# ML estimates for real and hypothetical materials (not simulated directly)

Calculations on Hf2TaO2 [I4/mmm] with ML-DFT (PBEsol) yield an electron-phonon resistivity at 300 K of 22.9 micro-ohm cm.

With ML-r2SCAN meta-GGA, we obtain for Ta4Mn5C9 [P-6m2] an electron-phonon resistivity at 300 K of 78 micro-ohm cm.